* IrTlAg [P4/mbm], (100) surface: ML-r2SCAN+rVV10 work function 4.16 eV
* Zr2Pt9In [P4/mmm], (103) surface: ML-r2SCAN meta-GGA work function 4.79 eV
* GaInTe [Imma], (011) surface plane: ML-r2SCAN meta-GGA work function 4.17 eV
* Ag$_5$Ti$_4$Y [Immm], (011) surface plane: ML-r2SCAN meta-GGA work function 3.67 eV